{"compound": "Hf2N5W3", "space_group": "Pm", "method": "ML-DFT (r2SCAN)", "bulk modulus B [GPa]": 323}
{"compound": "AgLiS", "space_group": "P1", "method": "ML-DFT (r2SCAN)", "remark": "without LO-TO splitting", "highest-frequency Γ mode without LO–TO splitting [cm-1]": 387}